RbBeScO3 [P21/m]; ML-r2SCAN meta-GGA; hole effective mass m<sub>h</sub>*: 2.83 m_e
Be4 I1 P1 Te2 [I-42m]; ML-r2SCAN+rVV10; hole effective mass m<sub>h</sub>*: 0.48 m_e
Sr7NiSi4O16 [P-1]; ML-r2SCAN+U; hole effective mass m<sub>h</sub>*: 17.2 m_e
C<sub>15</sub>H<sub>7</sub>F<sub>3</sub>Gd<sub>2</sub>OCs [P-1]; ML-r2SCAN+rVV10; hole effective mass m<sub>h</sub>*: 7.1 m_e